ML-r2SCAN with HSE06 band edges predicts that a substitutional Ta impurity at the Ti site in orthorhombic TiGeO4 (Cmmm) (growth conditions most conducive to defect formation) (remark: further charges may be stable) has a formation energy with the Fermi level at midgap of -0.90 eV.

ML-DFT-r2SCAN gives the (100) surface of ZnIn4Au7 (P-1) a surface energy of 0.62 J/m^2.